Output of a DFT surrogate.

With ML-r²SCAN+rVV10, we obtain for the orthorhombic W2C(010)/tetragonal Sr2TiO4(001) interface (remark: this method failed a lab check) a work of separation of 2.0 J/m². Calculations on P-3m1 Pr2O2Se(01-11) on Pnma LaAsTe(101) with ML-r²SCAN+rVV10 with HSE06 band edges (remark: 4f levels left out) yield a valence offset (film less substrate) of -1.4 eV. With ML-r²SCAN+rVV10, we obtain for Ta3Br8 in R-3m a hole mass of 7 m_e. With ML-r²SCAN+rVV10, we obtain for the (100) surface of Ba6AsSe3S2 in P21 an ionization energy of 3.4 eV. Calculations on the (0001) surface of Ta2VPbInC2 in P3m1 with ML-r²SCAN yield a surface energy of 0.2 J/m². With ML-r²SCAN, we obtain for Ru3V on amorphous HfO2 (remark: a learned potential made the glass) a unrelaxed work of separation of 2.4 J/m². Calculations on the interface between a-Ta0.6Ge0.4O2.3 and Si3Ge with ML-r²SCAN with hybrid band edges (remark: a learned potential made the glass; this method failed a lab check) yield an electron barrier of 1.1 eV. With ML-r²SCAN, we obtain for the (11-22) surface of CaNi3PtB in P6/mmm a surface energy of 1.8 J/m². Calculations on a (100)-oriented surface of InAuY2 in No. 225 with ML-r²SCAN yield an adsorption energy of H by r2SCAN of -0.8 eV. With ML-r²SCAN+rVV10, we obtain for the single-layer BiOCl/RuO2(110) interface a unrelaxed work of separation of 0.4 J/m². Calculations on interstitial Sr in Sr2SiSe4 in P21/c (in the growth that favours it most) with ML-r²SCAN with HSE06 band edges (remark: further charges may be stable) yield a formation energy with Fermi level in mid gap of 3.3 eV. Calculations on CaPuNb2V2Cl16 in C2/c with ML-r²SCAN+rVV10 yield an electron effective mass of 16 electron masses. Calculations on Cd(0001) on TiSi2(001) (C54 structure) with ML-r²SCAN+rVV10 (remark: this method failed a lab check) yield a work of separation of 1.4 J/m². Calculations on AmMgBaSbO6 in No. 7 with ML-r²SCAN yield an estimated band gap of 0.6 eV. With ML-r²SCAN, we obtain for a (114)-oriented surface of Cu2Ga3Si4Sb3Se4 in No. 115 a surface energy of 0.6 J/m². With ML-r²SCAN+rVV10, we obtain for a (14-50)-oriented surface of Ir4Lu3 in No. 148 a surface energy of 2.1 J/m².